| formula | symmetry | theory | remark | result |
|---|---|---|---|---|
| non-crystalline Sn–W–O (15.3 at.% Sn, 13.5 at.% W and 71.2 at.% O) | - | ML-r2SCAN+rVV10 | a learned potential made the glass | Young's modulus 67 GPa |
| K4Ag3SbF14 | Pm | ML-DFT (r2SCAN) | - | shear modulus 12.5 GPa |
| Ba3La2Si2Se4 | #194 | ML-r2SCAN+rVV10 | - | estimated band gap 0.00 eV |
| Ca3SiO | #74 | ML-r2SCAN and r2SCAN+rVV10 | - | electronic permittivity 13.8 |